Rough figures, taken from calculations and perturbed at random.

For the Y-Ga pair (Y$_\text{Sn}$–Ga$_\text{Sn}$) in α-tin monoxide (P4/nmm), the approximate r²SCAN metastable transition level above valence band (+1/0) is about 0.07 eV.
Density functional theory with approximate r²SCAN puts the transition level above valence band (+2/+1) for the O-S pair (O$_\text{i}$–S$_\text{Ge}$) in germanium at about 0.4 eV.
When the In$_{0.5}$Al$_{0.5}$P/In$_{0.5}$Ga$_{0.5}$P(001) heterojunction with an interfacial F interstitial (1.55×10¹⁴ per cm²) is treated with approximate r²SCAN, the segregation energy (from the interior of In0.5Ga0.5P) is -0.6 eV.
For a system consisting of Cu migration by the interstitial mechanism in GeO2 (P42/mnm, rutile, charge +1), the approximate r²SCAN migration barrier (along [0 0 1]) is about 0.2 eV.
